crystal & symmetry & theory & bulk modulus [GPa] \\
\hline
triclinic Cr$_3$CaGeTeO$_{10}$ & P1 & ML-r²SCAN+U & 124 \\
cubic RhPtFeGa & Pm$\bar{3}$m & ML-r²SCAN & 211 \\
trigonal MgLi$_3$B$_6$C$_6$ & P$\bar{3}$m1 & ML-r²SCAN & 145 \\
orthorhombic Ti$_2$BeAs$_3$ & Fddd & ML-r²SCAN & 110 \\
monoclinic RuGeTe & P2$_1$/c & ML-r²SCAN+rVV10 & 134 \\
orthorhombic Rh$_8$Y$_2$Ge & Amm2 & ML-r²SCAN & 183 \\
Be3Al2SiS8 & P-4 & ML-r²SCAN & 67 \\
tetragonal Au$_3$MoTi$_4$ & P4/mmm & ML-r²SCAN & 156 \\
monoclinic Mn$_2$Te$_3$Se & Pm & ML-r²SCAN+rVV10 & 33.6 \\
orthorhombic NpEuO$_3$ & Pnma & ML-r²SCAN & 129 \\
triclinic Bi$_2$Sc$_3$K$_6$H$_6$O$_{18}$ & P$\bar{1}$ & ML-r²SCAN & 53 \\
orthorhombic Cs$_2$P$_2$S$_6$ & Immm & ML-r²SCAN+rVV10 & 13.7 \\
tetragonal Ag$_6$MgP & P4/mmm & ML-r²SCAN & 94 \\
rhombohedral Cu$_3$Yb$_3$Ca$_2$Sb$_7$ & R$\bar{3}$m & ML-r²SCAN & 56 \\
orthorhombic Zn$_2$Co$_2$O$_3$S$_2$ & Imm2 & ML-r²SCAN & 100 \\
NbWC2 & P63/mmc & ML-r²SCAN & 343 \\
monoclinic IrGd$_4$O$_7$ & C2/m & ML-r²SCAN & 151 \\
rhombohedral Zn$_7$Ag$_2$La$_3$ & R$\bar{3}$m & ML-r²SCAN & 71 \\
trigonal Al$_5$AuSi$_4$ & P3 & ML-r²SCAN & 90 \\
hexagonal Sm$_8$Si$_9$B$_3$Ir$_4$ & P6/mmm & ML-r²SCAN & 122 \\
monoclinic CoAsO$_4$·H$_2$O & C2/c & ML-r²SCAN+U & 75 \\
tetragonal SrS$_2$ & I4/mcm & ML-r²SCAN & 53 \\
monoclinic Ba$_3$TeO$_6$ & P2$_1$/c & ML-r²SCAN & 96 \\
hexagonal Pt$_3$Ag$_2$HfCs$_3$ & P6$_3$/mmc & ML-r²SCAN & 26.3 \\